1. TiO(001) [C2/m] on top of Ba₄As₂O(001) [I4/mmm]: ML-r2SCAN+rVV10 (remark: this method failed a lab check) interface separation energy 1.10 J m-2
2. Rh(110) [Fm3̄m] on top of RbO(011) [Immm], fit 3: ML-r2SCAN+rVV10 (remark: this method failed a lab check) interface separation energy 0.78 J m-2
3. I4/mmm Cs2HgO2(101) on P63/mmc WSe2(0001): ML-r2SCAN+rVV10 (remark: this method failed a lab check) interface separation energy 0.21 J m-2
4. Zr₃O(101̄1) [R3̄c] on top of CoS₂(100) [Pa3̄]: ML-r2SCAN+rVV10 (remark: this method failed a lab check) interface separation energy 3.70 J m-2
5. Sb₂Se₃(100) [Pnma] on top of ScRh₃(100) [Pm3̄m]: ML-r2SCAN+rVV10 (remark: this method failed a lab check) interface separation energy 2.81 J m-2
6. ZrO₂(110) [Pca2₁] on top of ZnAl₂O₄(100) [Fd3̄m], fit 2: ML-r2SCAN+rVV10 (remark: this method failed a lab check) interface separation energy 3.12 J m-2
7. ZnSe(100) [F4̄3m] on top of LaAlO₃(110) [Pm3̄m]: ML-r2SCAN+rVV10 (remark: this method failed a lab check) interface separation energy 0.85 J m-2
8. Fd-3m MgCu2(110) on P42/nmc HfO2(001): ML-r2SCAN+rVV10 (remark: this method failed a lab check) interface separation energy 1.33 J m-2